A fitted model's guesses for known or invented materials (not simulated directly).

We ran ML-r²SCAN+rVV10 on the (110) surface plane of Sn2RhBa6 (Fm-3m) and found that its work function is 2.2 eV. We ran ML-HSE06 + SOC on the interface of Hg0.625Zn0.375S0.8125Te0.1875 with CdS on a (001) Zn0.0625Cd0.9375S substrate (remark: this method failed a lab check) and found that its hole barrier from the first layer into the second is 0.8 eV.